Neural-network predictions for materials that may not exist (not first-principles results)

ML-r2SCAN+rVV10 gives Va<sub>Ni</sub>[0] in Bi<sub>4</sub>Ni<sub>4</sub>Ti<sub>3</sub> (I-42m) (Ni-rich chemical potentials) a formation energy E<sub>f</sub> of 1.22 eV.
ML-r2SCAN+rVV10 gives a neutral Te vacancy in Cs2Mo3Te4 (Pm-3m) (Te-rich) a formation energy E<sub>f</sub> of 3.13 eV.